At the ML-r2SCAN level, RbNb(PO4)2 (11-2) in C2/m (from the bulk band edges) shows a valence band maximum below the vacuum level of 8.23 eV.
According to ML-r²SCAN+rVV10, K5Mg3Zn2H5F10 (001) in P-1 (from the bulk band edges) has a valence band maximum below the vacuum level of 4.77 eV.
At the ML-r2SCAN level, MgNbO3Cl (001) in C2/m (from the bulk band edges) shows a valence band maximum below the vacuum level of 7.96 eV.
At the ML-r²SCAN+U level, Ca2MnF6 (013) in Immm (from the bulk band edges) shows a valence band maximum below the vacuum level of 6.49 eV.
According to ML-r2SCAN, the (11-24) surface of CaAgGaF6 in P-31c (from the bulk band edges) has a valence band maximum below the vacuum level of 6.71 eV.
According to ML-r²SCAN+U, the (101) surface of GaCrF5 in C2/c (from the bulk band edges) has a valence band maximum below the vacuum level of 5.77 eV.
At the ML-HSE06 level, KHgAsSe3 (001) in C2/c (from the bulk band edges) shows a valence band maximum below the vacuum level of 5.20 eV.
According to ML-HSE06, CuCrO2 (11-24) in P63/mmc (from the bulk band edges) has a valence band maximum below the vacuum level of 5.42 eV.
At the ML-HSE06 level, the (131) surface of ZnTa2Te6 in Pbcn (from the bulk band edges) shows a valence band maximum below the vacuum level of 5.12 eV.
According to ML-HSE06, Sr2Ni(VO4)2 (20-1) in C2/m (from the bulk band edges) has a valence band maximum below the vacuum level of 6.20 eV.
At the ML-HSE06 level, MoSeS (10-10) in P-3m1 (from the bulk band edges) shows a valence band maximum below the vacuum level of 5.28 eV.
According to ML-r2SCAN, KEuCuO3 (001) in C2/m (from the bulk band edges) has a valence band maximum below the vacuum level of 1.95 eV.
At the ML-HSE06 level, AgRuF6 (100) in F-43m (from the bulk band edges) shows a valence band maximum below the vacuum level of 9.30 eV.
At the ML-r2SCAN level, the (201) surface of SrGaB3O7 in Cmme (from the bulk band edges) shows a valence band maximum below the vacuum level of 7.35 eV.
At the ML-r²SCAN+rVV10 level, ordered Hg0.25Cd0.75Te (114) in P-4m2 (from the bulk band edges) shows a valence band maximum below the vacuum level of 5.38 eV.
According to ML-HSE06, the (11-20) surface of NaScSe2 in R-3m (from the bulk band edges) has a valence band maximum below the vacuum level of 5.46 eV.
At the ML-HSE06 level, the (11-2) surface of CaLaO(SbO4) in C2/c (from the bulk band edges) shows a valence band maximum below the vacuum level of 7.25 eV.
According to ML-HSE06, Sr2SnF8 (010) in Cm (from the bulk band edges) has a valence band maximum below the vacuum level of 10.10 eV.
At the ML-r2SCAN level, DyZnAsO (-111) in P-1 (from the bulk band edges) (remark: 4f levels left out) shows a valence band maximum below the vacuum level of 4.25 eV.
At the ML-r2SCAN level, ordered Hg0.5Zn0.5Se (001) in P-4m2 (from the bulk band edges) shows a valence band maximum below the vacuum level of 5.31 eV.
At the ML-HSE06 level, AlBO3 (10-11) in R-3c (from the bulk band edges) shows a valence band maximum below the vacuum level of 9.80 eV.
At the ML-r²SCAN+rVV10 level, YSbS3 (001) in Pnma (from the bulk band edges) shows a valence band maximum below the vacuum level of 6.06 eV.
According to ML-HSE06, MgHg2ZnS4 (001) in I-42m (from the bulk band edges) has a valence band maximum below the vacuum level of 6.31 eV.
According to ML-r2SCAN, the (100) surface of Ca8PtGe15O40 in C2 (from the bulk band edges) has a valence band maximum below the vacuum level of 6.38 eV.